{"compound": "monoclinic Sc1 Te4 Ti1", "space_group": "P2/m", "method": "ML-DFT-r2SCAN", "predicted energy gap [eV]": 0.00}
{"compound": "orthorhombic Al8 Ba12 Ge3 In4 Si1", "space_group": "Imm2", "method": "ML-DFT-r2SCAN", "predicted energy gap [eV]": 0.00}
{"compound": "CrNb12O10", "space_group": "I4mm", "method": "ML-r2SCANh", "predicted energy gap [eV]": 0.00}
{"compound": "tetragonal C1 Sn2 Y4", "space_group": "I4/mmm", "method": "ML-DFT-r2SCAN", "predicted energy gap [eV]": 0.00}
{"compound": "monoclinic Br5 Ga1 I4 Na6 Rb1", "space_group": "Cc", "method": "ML-r2SCAN+rVV10", "predicted energy gap [eV]": 1.44}
{"compound": "LiBiSe2", "space_group": "P3m1", "method": "ML-DFT-r2SCAN", "predicted energy gap [eV]": 1.62}
{"compound": "Ag3Si11", "space_group": "I41md", "method": "ML-DFT-r2SCAN", "predicted energy gap [eV]": 0.00}
{"compound": "tetragonal Ga2 La1 Zn2", "space_group": "P4/nmm", "method": "ML-DFT-r2SCAN", "predicted energy gap [eV]": 0.00}